# A fitted model's guesses for materials that may not exist

ScFeN2 in P3121, #152; ML-r2SCAN; in-plane (ab) electron effective mass 3.1 m_e
Ni2MnGeO6 in P63/mcm, #193; ML-r²SCAN+U; in-plane (ab) electron effective mass 1.76 m_e
La2TiN2Te2 in R-3c, #167; ML-r2SCAN; in-plane (ab) electron effective mass 1.06 m_e
MgCdSe2 in R3m; ML-r²SCAN+rVV10; in-plane (ab) electron effective mass 0.164 m_e
MgMn(SeO4)2 in P-3m1, #164; ML-r2SCAN; in-plane (ab) electron effective mass 0.48 m_e
CaNbPO6 in P-31c, #163; ML-r2SCAN; in-plane (ab) electron effective mass 0.99 m_e
LiZnAlF6 in P-31c, #163; ML-r2SCAN; in-plane (ab) electron effective mass 0.58 m_e
Li4Zn4Hg3Ge6P14 in R-3m; ML-r2SCAN; in-plane (ab) electron effective mass 0.216 m_e
Ag6CoF8 in R-3, #148; ML-r²SCAN+U; in-plane (ab) electron effective mass 0.46 m_e
K2Sr2AgCl11 in I-42m, #121; ML-r²SCAN+rVV10; in-plane (ab) electron effective mass 2.03 m_e
NiMg6MnO8 in P4/mmm, #123; ML-r²SCAN+U; in-plane (ab) electron effective mass 2.70 m_e
Rb3U2I9 in P63/mmc; ML-r²SCAN+rVV10; in-plane (ab) electron effective mass 2.9 m_e